## AcSbO2Se (Cmcm)
ML-r²SCAN results
hole mass: 1.28 m_e

## OsO4 (I-42m), O migration by the vacancy mechanism, charge: -2, path: the easiest
ML-HSE06 on a learned potential's paths results
migration barrier: 0.73 eV

## AlAsP (P content 62.5%)/InGaP (In content 81.25%) heterojunction on GaAs(001)
ML-HSE06 with spin–orbit coupling results
remark: this method failed a lab check
electron barrier from the first layer into the second: 0.06 eV

## F6InY (C2)
ML-r²SCAN results
predicted band gap: 6.46 eV

## MnMo2Pt2 (Immm), Pt vacancy hopping, path: the easiest
ML-r2SCAN on a learned potential's paths results
migration barrier: 1.80 eV

## glassy Te43Ge29As28
ML-r2SCAN+rVV10 results
remark: a learned potential made the glass
density: 5.26 g/cm³

## I41/amd Sn(110) on Ia-3 In2O3(100)
ML-r2SCAN+rVV10 results
remark: this method failed a lab check
work of separation: 1.63 J/m²

## Zr5Si3 on ZnO(000-1)
ML-r2SCAN with HSE06 band edges results
remark: this method failed a lab check
electron barrier: 0.09 eV